Estimates, from a fitted model

For each compound: ML-estimated C_11 [gigapascals]; ML-estimated thermal conductivity [W/(m K)]
Na₃TaV₃AgO₁₂ | 110, 1.32
CaRbBr₃ | 39, 0.85
AlZn6In4SbS16 | 65, 1.77
Ca₄SF₆ | 130, 3.03
W₃Sn₇ | 180, 8.0
SiZn2 (P63/mmc) | 130, 10.6
B₀.₄C₀.₆ | 430, 46.4
ZnLiF₃ | 140, 3.65
Y₂BP₃ | 160, 5.1
V₃C | 380, 28.2
CeCo₄Sb₁₂ | 180, 2.86
B₆Pt | 430, 34.0
KCaF₃ (potassium calcium fluoride) | 110, 4.44
ordered K₁.₅Rb₀.₅CrO₄ | 50, 1.53
Ni₅₄Fe₂₃Si₂₃ | 230, 11.6
Al₀.₇₂Sn₀.₀₈Co₆.₃₂W₀.₈₈ | 280, 17.2
Lu7VO13 | 250, 2.85
Cu₀.₉₆In₀.₀₄ | 170, 195
Na3CdCl5 | 35, 1.20
RbCa₄F₉ | 120, 2.79
Ir₅Ge₃ | 360, 6.3
Sn₃S | 67, 12.9
C0.9975Ge0.0025 | 1100, 1769
Pt5SiB2 | 300, 18.3
B₀.₅₂Sc₀.₄₈N | 300, 19.9
SmNi₂Ga₂O | 210, 15.7
Ag₂V | 160, 22.6
NdFe3(CoS3)4 (R32) | 160, 3.15
Ti3SbF15 | 44, 1.18
ScNiAl | 160, 20.0
Mg0.98In0.02 | 60, 103
Y₃CuReO₉ | 220, 2.01